Cu15Pd3RhAu5Se16 in P21, No. 4 | ML-DFT-r2SCAN | shear modulus 20.1 GPa
CoCr2Pt in I-4m2, No. 119 | ML-DFT-r2SCAN | shear modulus 90 GPa
HfCoSi in F-43m, No. 216 | ML-DFT-r2SCAN | shear modulus 61 GPa
barium cobalt vanadate in I41/acd, No. 142 | ML-r2SCAN+U | shear modulus 46.5 GPa
Tm4Zn3Ge in R-3m, No. 166 | ML-DFT-r2SCAN | shear modulus 43.3 GPa
Ta3Ti12Co8W in P4/mmm, No. 123 | ML-DFT-r2SCAN | shear modulus 76 GPa
NaLiBi2Se4 in R3m, No. 160 | ML-r2SCAN+rVV10 | shear modulus 21.6 GPa
La2Nb2Cu3 in Pca21 | ML-DFT-r2SCAN | shear modulus 23.9 GPa
YPd5Ga7 in Imm2, No. 44 | ML-DFT-r2SCAN | shear modulus 54 GPa
Tm3NiAl3P2 in C2/m, No. 12 | ML-r2SCAN+rVV10 | shear modulus 72 GPa
Ca15LaMg12Au2 in R-3m | ML-DFT-r2SCAN | shear modulus 14.3 GPa
Y11In7Pd12Rh3 in R3m | ML-DFT-r2SCAN | shear modulus 33.6 GPa
CaLa5CoSiSn3 in P1, No. 1 | ML-DFT-r2SCAN | shear modulus 25.8 GPa
Ag4InGa3Te8 in P-4 | ML-r2SCAN+rVV10 | shear modulus 16.1 GPa
Hf9V4As in Pm, No. 6 | ML-DFT-r2SCAN | shear modulus 46.7 GPa
MgAg4Bi in F-43m, No. 216 | ML-DFT-r2SCAN | shear modulus 21.3 GPa